{"formula": "Bi(01-12)/single-layer WS2 contact", "xc": "ML-r2SCAN+rVV10", "unrelaxed interfacial cleavage energy [J/m2]": 0.34}
{"formula": "monoclinic CdOsBr6", "sg": "No. 12", "xc": "ML-HSE06", "predicted Eg [eV]": 1.50}
{"formula": "monoclinic Sr2FeVO6", "sg": "No. 14", "case": "(010) surface plane, from the bulk band edges", "xc": "ML-HSE06", "ionization potential (IP) [eV]": 7.11}
{"formula": "La4AmO7", "sg": "C2/m", "case": "(11-1) surface", "xc": "ML-r2SCAN", "vacuum work function [eV]": 2.31}
{"formula": "Zn impurity in Ag at T = 800 K", "xc": "ML-r2SCAN", "grain-boundary segregation free energy ΔG_seg [eV]": -0.14}
{"formula": "P42/mnm ZnF2(110) on P21/m MoTe2(001)", "xc": "ML-r2SCAN+rVV10", "remark": "this method failed a lab check", "W_sep [J/m2]": 0.29}
{"formula": "film of CuScS2(11-20) on ZnF2(101), fit 3", "xc": "ML-r2SCAN+rVV10 with HSE06 band edges", "Ev(film) - Ev(substrate) [eV]": 4.41}
{"formula": "CrGeTe3", "sg": "R-3", "case": "(10-11) surface, from the bulk band edges", "xc": "ML-r2SCAN+rVV10", "ionization potential (IP) [eV]": 5.20}